Estimated by a model fitted to DFT

[estimated r2SCAN+rVV10] Ti(0001)/Nb-terminated NbB2(0001) (aluminium diboride structure) interface (remark: this method has passed no lab check, and failed one on pairs that react): interface separation energy = 4.87 J/m²
[estimated r2SCAN+rVV10] P-62m TaN(10-11) on P63/mmc Hf2S(0001): work of separation per unit area = 4.59 J/m²
[estimated r2SCAN+rVV10] R-3m NaRhO2(0001)/I4/mmm Na2HgO2(001): work of separation per unit area = 0.77 J/m²
[estimated r2SCAN+rVV10] C2/m CoGe(110) on C2/m Ga4GeO8(001) (remark: this method failed a lab check: work of separation): work of separation per unit area = 1.45 J/m²
[estimated r2SCAN+rVV10] P21/c MoO2(100)/P-3m1 BaMg2Bi2(0001) (remark: this method failed a lab check: work of separation): work of separation per unit area = 1.07 J/m²
[estimated r2SCAN+rVV10] P2/c MgWO4(010)/Ibam Na3AgO2(011): work of separation per unit area = 0.72 J/m²
[estimated r2SCAN+rVV10] R-3m Pt3Te4(0001)/C2/m TaAs2(20-1): work of separation per unit area = 0.74 J/m²
[estimated r2SCAN+rVV10] Pbam Ru5Si3(010)/R3m InSe(0001) (remark: this method failed a lab check: work of separation): work of separation per unit area = 0.78 J/m²